Predictions of a model fitted to DFT for possibly hypothetical materials:

tin (space group No. 225), Ca in dilute solid solution | ML-r2SCAN | heat of solution ΔH_sol from the pure element: -1.11 eV
body-centered cubic molybdenum, Bi in dilute solid solution | ML-r2SCAN | heat of solution ΔH_sol from the pure element: 2.33 eV
beta-titanium, Sr in dilute solid solution | ML-r2SCAN | heat of solution ΔH_sol from the pure element: 3.03 eV
silver (space group No. 229), Zr in dilute solid solution | ML-r2SCAN | heat of solution ΔH_sol from the pure element: 0.50 eV